Surrogate-model predictions

According to ML-predicted r²SCAN+rVV10, hexagonal HfB₂(0001) deposited on rhombohedral MoS₂(0001) (remark: this method failed a lab check: work of separation) has a work of separation of 2.92 J/m².
According to ML-predicted r²SCAN+rVV10, hexagonal Pt₂Si₃(0001) deposited on cubic V(110) has a work of separation of 4.2 J/m².
According to ML-predicted r²SCAN+rVV10, hexagonal NbN(101̄1) deposited on cubic NdB₆(111) has a work of separation of 2.7 J/m².
According to ML-predicted r²SCAN+rVV10, orthorhombic VB(010) deposited on cubic Nb₃Sn(110) has a work of separation of 5.22 J/m².
At the ML-predicted r²SCAN+rVV10 level, cubic CaF₂(111) deposited on orthorhombic BeO₂H₂(001) shows a work of separation of 0.38 J/m².
According to ML-predicted r²SCAN+rVV10, P63/mmc Ti3AlC2(0001) on Pnma Ir2Si(010) has a work of separation of 5.67 J/m².
At the ML-predicted r²SCAN+rVV10 level, cubic TiN(100) deposited on cubic LuS(100) shows a work of separation of 1.02 J/m².
At the ML-predicted r²SCAN+rVV10 level, Fm-3m LiBr(110) on F-43m BAs(110) shows a work of separation of 0.32 J/m².
At the ML-predicted r²SCAN+rVV10 level, monoclinic Ag₂ZnSiS₄(010) deposited on orthorhombic AgCu₂PS₄(010) shows a work of separation of 0.62 J/m².
At the ML-predicted r²SCAN+rVV10 level, Fm-3m CaTe(100) on P-3m1 SnS2(0001) shows a work of separation of 0.32 J/m².
At the ML-predicted r²SCAN+rVV10 level, tetragonal CuPN₂(101) deposited on orthorhombic GeS(100) shows a work of separation of 1.18 J/m².
At the ML-predicted r²SCAN+rVV10 level, monoclinic Hf₂Te(001) deposited on tetragonal RuO₂(100) shows a work of separation of 2.07 J/m².
At the ML-predicted r²SCAN+rVV10 level, cubic Rh₂P(110) deposited on hexagonal TiB₂(0001) shows a work of separation of 5.33 J/m².
According to ML-predicted r²SCAN+rVV10, orthorhombic CoB(001) deposited on cubic V(110) has a work of separation of 5.44 J/m².
According to ML-predicted r²SCAN+rVV10, hexagonal NbN(101̄0) deposited on cubic Al(100) has a work of separation of 2.58 J/m².
At the ML-predicted r²SCAN+rVV10 level, orthorhombic Ni₂Si(100) deposited on cubic YMg(110) shows a work of separation of 3.63 J/m².
According to ML-predicted r²SCAN+rVV10, cubic Si(100) deposited on orthorhombic Sr₂Nb₂O₇(010) has a work of separation of 1.13 J/m².
According to ML-predicted r²SCAN+rVV10, Pd(001) on NbC(001) (rock salt structure) (remark: this method has passed no lab check, and failed one on pairs that react) has a work of separation of 3.15 J/m².
At the ML-predicted r²SCAN+rVV10 level, cubic Cu(110) deposited on tetragonal ZnSnSb₂(110) (remark: this method failed a lab check: work of separation) shows a work of separation of 2.14 J/m².
According to ML-predicted r²SCAN+rVV10, orthorhombic CaSO₄(010) deposited on HfO₂(100) (Pca2₁) has a work of separation of 0.9 J/m².
According to ML-predicted r²SCAN+rVV10, Mg(0001) deposited on Ca-terminated CaZrO₃(010) (remark: this method failed a lab check: a work of adhesion's change between two substrates) has a work of separation of 0.93 J/m².
At the ML-predicted r²SCAN+rVV10 level, cubic LaS(100) deposited on orthorhombic Sr₃As₄(110) (remark: this method failed a lab check: work of separation) shows a work of separation of 0.95 J/m².
At the ML-predicted r²SCAN+rVV10 level, hexagonal Ru(101̄1) deposited on monoclinic As₂Te₃(100) (remark: this method failed a lab check: work of separation) shows a work of separation of 2.97 J/m².
At the ML-predicted r²SCAN+rVV10 level, hexagonal MoS₂(0001) deposited on orthorhombic Mg₂PN₃(100) shows a work of separation of 0.46 J/m².
At the ML-predicted r²SCAN+rVV10 level, P-6m2 ZrTe(10-10) on C2/m CuAl(001) shows a work of separation of 1.13 J/m².
According to ML-predicted r²SCAN+rVV10, cubic Ag(110) deposited on rhombohedral MgTiO₃(101̄4) (remark: this method failed a lab check: work of separation) has a work of separation of 0.76 J/m².
At the ML-predicted r²SCAN+rVV10 level, cubic Xe(100) deposited on tetragonal AlInAs₂(112) [zincblende (110)] shows a work of separation of 0.18 J/m².
According to ML-predicted r²SCAN+rVV10, orthorhombic Ir₂Si(010) deposited on orthorhombic CoB(210) has a work of separation of 4.1 J/m².
At the ML-predicted r²SCAN+rVV10 level, cubic ScPt(111) deposited on hexagonal Ti₃AlC₂(0001) shows a work of separation of 3.62 J/m².
At the ML-predicted r²SCAN+rVV10 level, orthorhombic TaB(001) deposited on rhombohedral Bi(0001) shows a work of separation of 1.64 J/m².
According to ML-predicted r²SCAN+rVV10, hexagonal NbSi₂(101̄1) deposited on cubic YB₁₂(100) has a work of separation of 3.33 J/m².
According to ML-predicted r²SCAN+rVV10, cubic PdGa(100) deposited on rhombohedral SrZrN₂(101̄4) (remark: this method failed a lab check: work of separation) has a work of separation of 1.55 J/m².